Note: every value here is a machine-learned estimate of the named method's result; none was calculated or measured. Some random noise has been added.

For a system consisting of Zn at an interstitial site at the Si(001) face beneath a layer of amorphous HfTiO4 (remark: an idealized interface; a learned potential made the glass), the ML-predicted r2SCAN interfacial segregation energy (energy at the preferred interface site, taking the semiconductor interior as zero) is about -1.47 eV.
We report the ML-predicted r2SCAN segregation energy (negative when the best interface site is more stable than a site inside the semiconductor) for interstitial Co at the boundary between Si(001) and a film of Cu (remark: an idealized interface) as -1.8 eV.
Our ML-predicted HSE06 estimate of the binding energy E_b (neutral pair from neutral constituents, isolated defects minus complex) for the molybdenum-zinc pair (Moᵢ–Znᵢ) in GaSb is about 0.8 eV.
Modelling the In2V complex in germanium with a single Zn interstitial attached (remark: all defects neutral) with ML-predicted HSE06, one finds that the stepwise interstitial binding energy is about 3.0 eV.
Property: association energy (isolated defects minus complex) for neutral pair from neutral constituents; system: the Ni(Si)–Cr(i) pair in diamond cubic Si; ML-predicted HSE06 value: 1.9 eV.
The pairing energy (energy cost of separating the pair) for neutral pair from neutral constituents for Mo in an interstitial position next to Zn in an interstitial position in 4H-SiC, according to ML-predicted HSE06, is 1.58 eV.
What does ML-predicted HSE06 give for the pairing energy (positive means attraction) for neutral pair from neutral constituents of Te on O's site next to interstitial Cl in alpha-quartz GeO2 (P3121)? 1.0 eV.
Density functional theory with ML-predicted HSE06 puts the E_b (neutral defects, positive = bound) for a vacant O site adjacent to a Fe-for-Ti substitution in anatase titania (#141) at 3.3 eV.
